ML-DFT-HSE06 predicts that NaTlTa$_{2}$O$_{7}$ in Imma has a predicted E$_{g}$ of 2.55 eV.
ML-QSGW predicts that Sr$_{3}$Ge$_{2}$Sb$_{4}$ in Pc has a predicted E$_{g}$ of 1.11 eV.
ML-DFT-HSE06 predicts that ZrNb(PO$_{4}$)$_{2}$ in C2/m has a predicted E$_{g}$ of 2.12 eV.
ML-DD-RSH-CAM with spin-orbit coupling predicts that Zn$_{2}$Rh(CrF$_{4}$)$_{2}$F$_{6}$ in R$\bar{3}$ has a predicted E$_{g}$ of 5.26 eV.
ML-G0W0 with spin-orbit coupling predicts that NaAl$_{5}$Te$_{6}$S$_{2}$ in P31m has a predicted E$_{g}$ of 2.79 eV.
ML-DFT-HSE06 predicts that TiPo$_{2}$S$_{6}$ in Aea2 has a predicted E$_{g}$ of 1.34 eV.
ML-DFT-HSE06 predicts that TlBa3I7 in Cmcm has a predicted E$_{g}$ of 3.99 eV.
ML-DFT-HSE06 gives LiInAl$_{4}$S$_{8}$ in I4cm a predicted E$_{g}$ of 3.33 eV.
ML-G0W0 with spin-orbit coupling predicts that BiZrO3F in P-1 has a predicted E$_{g}$ of 4.80 eV.
ML-DFT-HSE06 gives Li2ZrF6 in P-3m1 a predicted E$_{g}$ of 8.83 eV.
an ML model of an optimally tuned hybrid with spin-orbit coupling predicts that Na4Ca2Eu2HgBiSb3 in I4 has a predicted E$_{g}$ of 0.75 eV.
ML-DFT-HSE06 gives PdGeAs2 in P-3m1 a predicted E$_{g}$ of 0.00 eV.
an ML model of an optimally tuned hybrid with spin-orbit coupling gives BaNiScSe$_{3}$ in Cmcm a predicted E$_{g}$ of 1.23 eV.
ML-DFT-HSE06 gives Sr₂DyCu₃O₇ in Pmmm, orthorhombic (remark: 4f levels left out) a predicted E$_{g}$ of 0.00 eV.
ML-DFT-HSE06 gives RbLiLa2O4 in Cmcm a predicted E$_{g}$ of 4.70 eV.
ML-HSEsol gives Mg$_{8}$BeCd$_{23}$Se$_{32}$ in P$\bar{4}$2m a predicted E$_{g}$ of 2.00 eV.
ML-DD-RSH-CAM with spin-orbit coupling gives RbBaNpS$_{4}$ in I4mm a predicted E$_{g}$ of 1.91 eV.
ML-GW (G0W0@r2SCAN) predicts that Zn$_{2}$Ge in Fm$\bar{3}$m has a predicted E$_{g}$ of 0.26 eV.
ML-DFT-HSE06 gives BaS2O3·6H2O in P-1 a predicted E$_{g}$ of 5.68 eV.
ML-DFT-HSE06 gives YSb$_{2}$ScO$_{6}$ in R3 a predicted E$_{g}$ of 4.11 eV.
ML-DFT-HSE06 gives Cs$_{2}$LiBe$_{3}$BO$_{7}$ in Pmn2$_{1}$ a predicted E$_{g}$ of 4.91 eV.
ML-DFT-HSE06 gives ordered Cs$_{0.2}$Rb$_{0.8}$F in P2$_{1}$ a predicted E$_{g}$ of 7.32 eV.
ML-DFT-HSE06 gives Ti$_{3}$GeSb$_{3}$PtS$_{4}$ in Pca2$_{1}$ a predicted E$_{g}$ of 0.00 eV.
ML-DFT-HSE06 gives Rb$_{4}$Nb$_{3}$TlSnSe$_{11}$ in C2/m a predicted E$_{g}$ of 1.68 eV.
ML-DFT-HSE06 gives Ta$_{8}$In$_{8}$SO$_{7}$ in I$\bar{4}$m2 a predicted E$_{g}$ of 0.00 eV.
ML-DD-RSH-CAM with spin-orbit coupling gives AuAl$_{3}$N$_{4}$ in Pm a predicted E$_{g}$ of 2.07 eV.
ML-GW (G0W0@HSE06) gives ZnGeTeO6 in P312 a predicted E$_{g}$ of 4.98 eV.
ML-DFT-HSE06 predicts that AgAuIn2S4 in C2/c has a predicted E$_{g}$ of 1.43 eV.
ML-DFT-HSE06 predicts that Pb$_{7}$MnGe$_{8}$O$_{24}$ in Pm$\bar{3}$m has a predicted E$_{g}$ of 1.90 eV.
ML-G0W0 with spin-orbit coupling gives MgAl$_{4}$CdO$_{8}$ in P1 a predicted E$_{g}$ of 6.18 eV.
ML-DFT-HSE06 gives Bi$_{7}$Nb$_{3}$S$_{18}$ in P2$_{1}$ a predicted E$_{g}$ of 1.33 eV.
ML-DFT-HSE06 gives Na$_{6}$Mo$_{10}$O$_{33}$ in P$\bar{1}$ a predicted E$_{g}$ of 4.01 eV.